Learned estimates of DFT results for materials that may not exist (not first-principles results)

Calculations on the a-Si0.8In0.2O1.9/1L-WSe2 heterojunction with ML-r²SCAN with hybrid band edges (remark: a learned potential made the glass; this method failed a lab check) yield a barrier height for electrons going from WSe2 to Si0.8In0.2O1.9 of 0.62 eV.

Calculations on the a-Ta0.6Si0.4O1.67N0.42/GaN heterojunction with ML-r²SCAN with hybrid band edges (remark: a learned potential made the glass; this method failed a lab check) yield a barrier height for electrons going from GaN to Ta0.6Si0.4O1.67N0.42 of 1.34 eV.

With ML-r²SCAN with hybrid band edges, we obtain for the a-Hf0.5Si0.5O1.45N0.36/4H-SiC heterojunction (remark: a learned potential made the glass; this method failed a lab check) a barrier height for electrons going from 4H-SiC to Hf0.5Si0.5O1.45N0.36 of 1.35 eV.

With ML-r²SCAN with hybrid band edges, we obtain for the a-LaTmO3/1L-WSe2 heterojunction (remark: a learned potential made the glass; this method failed a lab check; 4f levels left out) a barrier height for electrons going from WSe2 to LaTmO3 of 2.96 eV.

Calculations on the a-Y0.9Ti0.1O1.55/InAs heterojunction with ML-r²SCAN with hybrid band edges (remark: a learned potential made the glass; this method failed a lab check) yield a barrier height for electrons going from InAs to Y0.9Ti0.1O1.55 of 3.20 eV.

With ML-r²SCAN with hybrid band edges, we obtain for the a-Al0.5P0.5O1.22N0.52/InP heterojunction (remark: a learned potential made the glass; this method failed a lab check) a barrier height for electrons going from InP to Al0.5P0.5O1.22N0.52 of 3.84 eV.

With ML-r²SCAN with hybrid band edges, we obtain for the a-Tb0.5Zn0.5O0.91N0.23/GaN heterojunction (remark: a learned potential made the glass; this method failed a lab check; 4f levels left out) a barrier height for electrons going from GaN to Tb0.5Zn0.5O0.91N0.23 of 0.27 eV.

With ML-r²SCAN with hybrid band edges, we obtain for the a-Ti0.6Sc0.4O1.8/SiGe heterojunction (remark: a learned potential made the glass; this method failed a lab check) a barrier height for electrons going from SiGe to Ti0.6Sc0.4O1.8 of 0.82 eV.